ML-r2SCAN+U predicts that TaAcCe$_{2}$O$_{8}$ (space group Pmmm, no. 47) has an electron effective mass m* of 15.0 m_e.
ML-DFT (r2SCAN) gives CaK$_{2}$H$_{4}$ (space group I4/mmm, no. 139) an electron effective mass m* of 0.81 m_e.
ML-r2SCAN+rVV10 gives MnH4CN3Cl2F7 (space group P-1) an electron effective mass m* of 9.4 m_e.
ML-r2SCAN+rVV10 predicts that Fr$_{3}$Cs$_{6}$H$_{5}$Pt$_{5}$ (space group Cc, no. 9) has an electron effective mass m* of 1.00 m_e.
ML-DFT (r2SCAN) gives Rh$_{2}$GaRa$_{5}$O$_{11}$ (space group Pnma, no. 62) an electron effective mass m* of 13.8 m_e.
ML-DFT (r2SCAN) gives TaMgLaBaO$_{6}$ (space group F$\bar{4}$3m, no. 216) an electron effective mass m* of 1.43 m_e.
ML-r2SCAN+rVV10 gives C$_{16}$H$_{14}$O$_{4}$S$_{2}$ (space group P$\bar{1}$, no. 2) an electron effective mass m* of 4.3 m_e.
ML-DFT (r2SCAN) predicts that SmZn3P3 (space group P63/mmc) has an electron effective mass m* of 0.46 m_e.
ML-r2SCAN+rVV10 gives TlClI2 (space group C2/m) an electron effective mass m* of 0.68 m_e.
ML-DFT (r2SCAN) predicts that CsF (cesium fluoride) (space group Pm$\bar{3}$m, no. 221) has an electron effective mass m* of 0.50 m_e.
ML-r2SCAN+U gives W3Mo2O15 (space group P21/m) an electron effective mass m* of 0.73 m_e.
ML-DFT (r2SCAN) gives Mo$_{2}$Ti$_{3}$Hf$_{3}$N$_{12}$ (space group Pna2$_{1}$, no. 33) an electron effective mass m* of 1.35 m_e.
ML-DFT (r2SCAN) gives RePaRa$_{2}$O$_{6}$ (space group Fm$\bar{3}$m, no. 225) an electron effective mass m* of 3.3 m_e.
ML-r2SCAN+rVV10 predicts that Fr2YbI4 (space group I4/mmm) has an electron effective mass m* of 0.39 m_e.
ML-r2SCAN+rVV10 predicts that CuC$_{2}$O$_{2}$N$_{2}$H$_{10}$Br$_{2}$ (space group P$\bar{1}$, no. 2) has an electron effective mass m* of 18.4 m_e.
ML-DFT (r2SCAN) predicts that Al$_{6}$Sr$_{2}$Ba$_{7}$O$_{18}$ (space group Pnnm, no. 58) has an electron effective mass m* of 0.50 m_e.
ML-r2SCAN+rVV10 predicts that Rb6AuI2Br3 (space group C2/m) has an electron effective mass m* of 0.90 m_e.
ML-r2SCAN+rVV10 predicts that InBi$_{3}$Te$_{6}$ (space group Cmc2$_{1}$, no. 36) has an electron effective mass m* of 0.245 m_e.
ML-r2SCAN+rVV10 predicts that CdNb$_{2}$Te$_{3}$O$_{8}$Cl$_{2}$ (space group P1, no. 1) has an electron effective mass m* of 1.53 m_e.
ML-r2SCAN+rVV10 predicts that Ca$_{2}$I$_{3}$F (space group C2/m, no. 12) has an electron effective mass m* of 0.89 m_e.
ML-r2SCAN+rVV10 gives SrK$_{2}$CsF$_{5}$ (space group Immm, no. 71) an electron effective mass m* of 0.56 m_e.
ML-HSE06 with spin-orbit coupling where it matters predicts that In$_{3}$Be$_{2}$CdLi$_{3}$Sb$_{3}$P$_{3}$ (space group Pmm2, no. 25) (carriers: both) has an electron effective mass m* of 0.237 m_e.
ML-r2SCAN+rVV10 gives C$_{4}$H$_{4}$CaN$_{6}$S$_{4}$ (space group C2/c, no. 15) an electron effective mass m* of 3.5 m_e.
ML-HSE06 with spin-orbit coupling where it matters, over all directions predicts that Ag$_{2}$MgO$_{4}$ (space group I4$_{1}$/a, no. 88) has an electron effective mass m* of 1.50 m_e.